Surrogate-model predictions

Fm-3m HfC(100) on I4/mmm Ba4Sb2O(101)
functional: estimated r²SCAN+rVV10
remark: this method failed a lab check: work of separation
work of separation: 0.8 J/m2

Cmc21 WP2(010) on P42/mnm Bi2MgO6(100)
functional: estimated r²SCAN+rVV10
remark: this method failed a lab check: work of separation
work of separation: 3.7 J/m2

orthorhombic Fe$_{3}$C(010) on a tetragonal Sr$_{2}$ZnN$_{2}$(110) substrate
functional: estimated r²SCAN+rVV10
remark: this method failed a lab check: work of separation
work of separation: 2.4 J/m2

rhombohedral NaScO$_{2}$(0001) on an orthorhombic BaPdS$_{2}$(110) substrate
functional: estimated r²SCAN+rVV10
work of separation: 1.1 J/m2